Machine-learning estimates for known or invented materials:

BiAlS in Pnma, #62
functional: ML-r2SCAN+rVV10
elastic constant C66: 18 GPa

Ba₇GeN₆ in Pbcn, #60
functional: ML-r2SCAN
elastic constant C66: 23 GPa

Sc₅Ir₄Au in P4/mmm, #123
functional: ML-r2SCAN
elastic constant C66: 70 GPa

Pd₇Ge₂Sb in I4/mmm, #139
functional: ML-r2SCAN
elastic constant C66: 59 GPa

Ag2MnHgS4 in I-4
functional: ML-r2SCAN and HSE06
elastic constant C66: 16 GPa

Ca3Ni2 in Cmmm
functional: ML-r2SCAN
elastic constant C66: 19 GPa

Zr3Ir2CsGa2In in Amm2
functional: ML-r2SCAN
elastic constant C66: 58 GPa

CuRh2Br11 in I4/mcm
functional: ML-r2SCAN
elastic constant C66: 9 GPa

Sr₄MgZnAs₂P₂ in C2/c, #15
functional: ML-r2SCAN
elastic constant C66: 30 GPa

YNi₆Ga in P4/mmm, #123
functional: ML-r2SCAN
elastic constant C66: 85 GPa

MnIn₃Ni₃SbO₁₃ in Cm, #8
functional: ML-r2SCAN+U
elastic constant C66: 70 GPa

La₃Hf₁₄As₃Ir₃N₁₉ in P4̄, #81
functional: ML-r2SCAN
elastic constant C66: 113 GPa

HfSc₆SbAs₆ in I4̄, #82
functional: ML-r2SCAN
elastic constant C66: 54 GPa

Te₅Cr in Cmmm, #65
functional: ML-r2SCAN
elastic constant C66: 16 GPa

KHF₂ (potassium bifluoride) in I4/mcm, #140
functional: ML-r2SCAN
elastic constant C66: 18 GPa

Sc₇In₂Te₂ in Imm2, #44
functional: ML-r2SCAN
elastic constant C66: 56 GPa

AgSiSe₃ in P2₁/m, #11
functional: ML-r2SCAN+rVV10
elastic constant C66: 13 GPa

Th₃Si₂SnOs₆C₃ in Cmcm, #63
functional: ML-r2SCAN
elastic constant C66: 103 GPa

CePdZn in Pnma, #62
functional: ML-r2SCAN
elastic constant C66: 18 GPa

SrDy₂InCu₄ in P4/mbm, #127
functional: ML-r2SCAN
elastic constant C66: 33 GPa

C₇H₁₇I₂MnNO₄ in P2₁, #4
functional: ML-r2SCAN+rVV10
elastic constant C66: 6 GPa

LaAl in Cmcm, #63
functional: ML-r2SCAN
elastic constant C66: 34 GPa

Pt₂IrO₆ in P4₂/mnm, #136
functional: ML-r2SCAN
elastic constant C66: 210 GPa

Sc3Ag2Au in Cmmm
functional: ML-r2SCAN
elastic constant C66: 32 GPa

Mg₂Mn₁₂GeRu₆ in P4/mmm, #123
functional: ML-r2SCAN
elastic constant C66: 81 GPa

La₅Rh₄Cu in P4/mmm, #123
functional: ML-r2SCAN
elastic constant C66: 14 GPa

ordered AuTe₀.₅S₀.₅ in Cm, #8
functional: ML-r2SCAN+rVV10
elastic constant C66: 6 GPa

SrLaHf₂Ti₂Zn₁₈ in I4₁/amd, #141
functional: ML-r2SCAN
elastic constant C66: 53 GPa

La₅Co₄Ga in P4/mmm, #123
functional: ML-r2SCAN
elastic constant C66: 28 GPa

Sc₁₀Al₃Ag₇Pt₂ in Pmn2₁, #31
functional: ML-r2SCAN
elastic constant C66: 43 GPa

Rb12Tb8Dy3LuTe24 in C2/m
functional: ML-r2SCAN+rVV10
elastic constant C66: 18 GPa

Zr₆Fe₅Sn in Immm, #71
functional: ML-r2SCAN
elastic constant C66: 40 GPa